{"compound": "NBr3", "space_group": "Fd-3m", "method": "ML-r2SCAN", "compression modulus [GPa]": 9.9}
{"compound": "iron cobalt nickel germanide Fe₃Co₂Ni₃Ge₄", "space_group": "C2, No. 5", "method": "ML-r2SCAN", "compression modulus [GPa]": 171}
{"compound": "NaMgScWO₆", "space_group": "P2₁, No. 4", "method": "ML-r2SCAN", "compression modulus [GPa]": 143}
{"compound": "HfC₇S₁₆", "space_group": "Fmmm, No. 69", "method": "ML-r2SCAN", "compression modulus [GPa]": 11.4}
{"compound": "Y₃P₃Br₂ClO₁₈F₃", "space_group": "P31m, No. 157", "method": "ML-r2SCAN+rVV10", "compression modulus [GPa]": 40.9}
{"compound": "SrY₂TaCo₆Cu₂Sn₄", "space_group": "P6̄m2, No. 187", "method": "ML-r2SCAN", "compression modulus [GPa]": 91}
{"compound": "K₄MgSn₂Rh₂S₁₀", "space_group": "C2/m, No. 12", "method": "ML-r2SCAN+rVV10", "compression modulus [GPa]": 51.7}
{"compound": "RbH₂PO₃Se", "space_group": "Cm, No. 8", "method": "ML-r2SCAN", "compression modulus [GPa]": 20.7}
{"compound": "CuIr2O5", "space_group": "Pmma", "method": "ML-PBEsol", "compression modulus [GPa]": 227}
{"compound": "MgMn6VCo3Pb3O14", "space_group": "Cm", "method": "ML-r2SCAN+U", "compression modulus [GPa]": 99}
{"compound": "PdInP", "space_group": "P42/mmc", "method": "ML-r2SCAN", "compression modulus [GPa]": 104}
{"compound": "sodium aluminum arsenide Na₇Al₂As₅", "space_group": "P2₁/m, No. 11", "method": "ML-r2SCAN+rVV10", "compression modulus [GPa]": 34.0}
{"compound": "intermetallic MnMg₆Bi", "space_group": "Fm3̄m, No. 225", "method": "ML-r2SCAN", "compression modulus [GPa]": 43.5}
{"compound": "In₅MoAs₃N₃", "space_group": "C2/m, No. 12", "method": "ML-r2SCAN+rVV10", "compression modulus [GPa]": 73}
{"compound": "Li₃Sc₄Al₄ZnAg₄", "space_group": "P3̄m1, No. 164", "method": "ML-r2SCAN", "compression modulus [GPa]": 79}
{"compound": "intermetallic ZrNi₄V₆", "space_group": "I4̄2m, No. 121", "method": "ML-r2SCAN", "compression modulus [GPa]": 183}